Estimated by a model fitted to DFT

YF3, diffusing Br interstitials, q = +1, orthorhombic
functional: estimated r2SCAN
migration barrier: 0.81 eV

SiGe (space group F-43m), migration of interstitial carbon, ordered zinc-blende, charge +2
functional: ML-estimated r2SCAN
hopping barrier for long-range diffusion: 0.8 eV

diamond (C), Cl on C's site next to interstitial K
functional: surrogate HSE06
binding energy (positive if they attract) (Fermi level at mid-gap): 0.48 eV

monoclinic ZrO2 (space group P21/c), single Sc atom replacing Zr paired with an extra O atom between lattice sites at nearest-neighbour distance
functional: ML-HSE06
binding energy with the Fermi level at mid-gap: -0.07 eV

Nb (space group Im-3m), nitrogen migration by the vacancy mechanism, bcc, on Nb's site, paired with a vacancy of Nb
functional: surrogate r2SCAN
migration barrier: 1.3 eV

monoclinic HfO2, first-neighbour pair formed by an interstitial Be atom and Nb at a site normally held by Hf
functional: ML-predicted HSE06
remark: shallow levels aren't counted
+1/-1 ionization level above the VBM: 4.71 eV

HfZrO4 (space group Pc), migration of interstitial Fe, ordered ferroelectric, charge 0
functional: ML-r2SCAN
kinetic barrier to long-range diffusion: 1.49 eV

wurtzite GaN, W in place of one Ga atom next to a Be interstitial
functional: estimated HSE06
binding energy at E_F = the valence band's top: -2.45 eV